crystal & symmetry & functional & m$_e$* (∥ ab) [m_e] \\
\hline
hexagonal Zr$_6$SnO$_2$F$_{22}$ & P6$_3$mc & ML-DFT (r2SCAN) & 37 \\
rhombohedral (S$_8$)$_3$(AsI$_3$) & R3m & ML-r2SCAN+rVV10 & 3.0 \\